Within ML-r²SCAN+rVV10, a-SiO$_{2}$-ZnO-SrO (26 mol% ZnO and 15 mol% SrO, balance SiO$_{2}$) (remark: a learned potential made the glass) is found to have a gravimetric density of 3.29 g/cm³.
the Cr1 Fe9 Ge2 (1 1 3) surface (space group P4/mmm) was studied in ML-RPBE, where its E$_{ad}$ of H using RPBE equals -0.73 eV.
the Zn (0001)/single-layer InSe contact was studied in ML-r²SCAN+rVV10 with HSE06 band edges (remark: this method failed a lab check), where its Φ$_{Bn}$ equals 0.21 eV.
An O-site vacancy in Ca3 Ge2 O9 Zr1 (space group P2$_{1}$/c) was studied in ML-r²SCAN with HSE06 band edges (remark: further charges may be stable), where its donor level (+/0) above E$_{v}$ equals 3.03 eV.